Surrogate-model predictions (not simulated directly):

Ce(001)/Sb2O3(100) interface
functional: ML-r2SCAN+rVV10
remark: this method failed a lab check
work of separation: 1.03 J/m2

NiAl(110) on GaPO4(01−12) (berlinite structure)
functional: ML-r2SCAN+rVV10
remark: this method failed a lab check
work of separation: 0.89 J/m2

Ir(001)/WO3(010) interface
functional: ML-r2SCAN+rVV10
remark: this method failed a lab check
work of separation: 0.82 J/m2

Fe(110) on C-ended W2C(110) (ζ-Fe2N structure)
functional: ML-r2SCAN+rVV10
remark: this method failed a lab check
work of separation: 3.91 J/m2

Cd(0001)/BaO(110) interface
functional: ML-r2SCAN+rVV10
remark: this method failed a lab check
work of separation: 0.98 J/m2

TiAl(101)/MoB2(10−14) interface
functional: ML-r2SCAN+rVV10
remark: this method failed a lab check
work of separation: 3.93 J/m2

Sn(100)/PdSi(111) interface
functional: ML-r2SCAN+rVV10
remark: this method failed a lab check
work of separation: 1.60 J/m2

Ir(111) on Ti2N(101) (anti-rutile structure)
functional: ML-r2SCAN+rVV10
remark: this method failed a lab check
work of separation: 4.34 J/m2

Y(0001)/Li-terminated LiAlO2(101) interface
functional: ML-r2SCAN+rVV10
remark: this method failed a lab check
work of separation: 1.31 J/m2

W(110)/LiNbO3(11−20) interface
functional: ML-r2SCAN+rVV10
remark: this method failed a lab check
work of separation: 2.18 J/m2

Sr(001)/corundum-structured Ga2O3(0001) interface
functional: ML-r2SCAN+rVV10
remark: this method failed a lab check
work of separation: 2.13 J/m2

Na(110)/Ti5Si3(10−10) interface
functional: ML-r2SCAN+rVV10
remark: this method failed a lab check
work of separation: 1.22 J/m2

Ce(001)/Ta2C(01−11) interface
functional: ML-r2SCAN+rVV10
remark: this method failed a lab check
work of separation: 3.12 J/m2

La(111) on TiSi2(010) (C54 structure)
functional: ML-r2SCAN+rVV10
remark: this method failed a lab check
work of separation: 2.80 J/m2

Au(001)/Ti-terminated CaTiO3(010) interface
functional: ML-r2SCAN+rVV10
remark: this method failed a lab check
work of separation: 0.89 J/m2

Ag(111) on B-ended AlB2(0001) (aluminium diboride structure)
functional: ML-r2SCAN+rVV10
remark: this method failed a lab check
work of separation: 2.24 J/m2